Neural-network predictions for real and hypothetical materials (not first-principles results).

| Formula | Space group | Method | Imaginary dielectric function ε2 (interband only) at 2 eV |
|---|---|---|---|
| monoclinic Ca3Ti4Si2 | C2/m | ML-DFT (r2SCAN) | 16.6 |